The numbers that follow are not calculations or measurements: all are machine-learned estimates of what the specified method would give. Some random noise has been added.

Property: segregation energy per atom (most stable interface position minus a position inside the semiconductor); system: interstitial Ti sitting between the Al (fcc) film and the Si(110) surface (remark: an idealized interface); estimated r2SCAN value: -2.2 eV.
System: interstitial Li at the PdIn (CsCl type)/Ge(001) interface (remark: an idealized interface); functional: estimated r2SCAN; bulk-to-interface segregation energy: -0.62 eV.
In the estimated r2SCAN description of P on a host lattice site at the interface that Ge(001) forms with CaSi (remark: an idealized interface), the dopant segregation energy (best interface site relative to the semiconductor interior, negative if the interface is preferred) is -1.2 eV.
Using estimated r2SCAN+rVV10, we find that the interfacial work of separation (both surfaces relaxed, impurity retained by the one that binds it more strongly) for molybdenum disilicide-type MoSi2(101) coated with Al(111), with C at a coverage of 0.33 ML at the boundary (remark: this method has passed no lab check, and failed one on pairs that react) is about 2.78 J/m².
Estimated HSE06 predicts the pairwise binding energy for the nearest-neighbour configuration of a single Sb atom replacing O and a single Li interstitial in litharge-type SnO (remark: all defects neutral) to be 0.8 eV.
With exchange and correlation described by estimated HSE06, the defect-defect binding energy for a single Mn atom replacing Ca in the first coordination shell of Bi on the F sublattice in fluorite CaF2 (remark: all defects neutral) is 7.5 eV.
Evaluating the relaxed adhesion energy (work per area to split the interface, minimized over which surface keeps the impurity) for a layer of Cu(111) on a substrate of TaN-ended TaN(11-21) (ε-TaN structure) with an amount of N equivalent to 1/3 ML sandwiched between them (remark: this method has passed no lab check, and failed one on pairs that react) with estimated r2SCAN+rVV10 gives 1.7 J/m².
The estimated r2SCAN prediction for the work of separation after relaxation of the W(110)/ScB2(10-11) (aluminium diboride structure) interface with O impurities at 1.2e15 cm⁻² (remark: not checked against measurements) is about 1.0 J/m2.
Density functional theory with estimated HSE06 puts the defect-pair binding energy for Cl substituting for N paired with As at a site normally held by N at nearest-neighbour distance in wurtzite GaN (remark: all defects neutral) at about 0.5 eV.
If estimated r2SCAN+rVV10 is used for Ni(111)/N-ended Ta2N(11-21) (ε-Fe2N structure) with 10.8 H atoms per square nanometre between film and substrate (remark: this method has passed no lab check, and failed one on pairs that react), the resulting relaxed film-substrate work of separation is 2.1 J/m2.
Property: association energy (energy released on pairing, with all species neutral); system: the Cd-on-Si substitution immediately neighbouring the Cr_i defect in silicon; estimated HSE06 value: 2.1 eV.
Our estimated r2SCAN estimate of the energy of segregation (dopant at the optimal interface site minus dopant in the semiconductor) for Sn occupying one Si site at the interface that Si(001) forms with Ti3Sb (remark: an idealized interface) is -0.34 eV.
The estimated r2SCAN prediction for the interface segregation energy (referenced to the dopant inside the semiconductor, negative if the best interface site attracts it) of interstitial B located at the Ge(001)/Ni2P (relaxed from COD 1537576) boundary (remark: an idealized interface) is -2.99 eV.
For the relaxed work of adhesion of Ni(111) on Bi2O3(-101) (bismite structure) with B at an areal density of 3.3 nm^-2 between them (remark: not checked against measurements), estimated r2SCAN yields 1.95 J/m2.
Next is MnP-type NiSi(111) covered first with Ti impurities at 1.4e15 cm⁻² and then with Pb(001) (remark: this method has passed no lab check, and failed one on pairs that react), where estimated r2SCAN+rVV10 puts the work of separation at 2.60 J/m2.
